Surrogate-model predictions for materials that may not exist (not simulated directly)

We ran ML-DFT-r2SCAN on scandium iodate (Sc(IO3)3) in No. 173 and found that its in-plane (ab) electron effective mass is 1.66 m0.
When NaBiSe2 in No. 157 is calculated with ML-DFT-r2SCAN, the in-plane (ab) electron effective mass is 0.159 m0.
We ran ML-r2SCAN+U on HfPaCo2F12 in P-6 and found that its in-plane (ab) electron effective mass is 46 m0.
We ran ML-DFT-r2SCAN on Li3MoO3F3 in No. 146 and found that its in-plane (ab) electron effective mass is 3.7 m0.